Estimated by a model fitted to DFT

antiperovskite Ti$_{3}$AlC(100)/body-centered tetragonal In(001) / ML-predicted r2SCAN+rVV10 / work of separation (WoS) 2.07 J m-2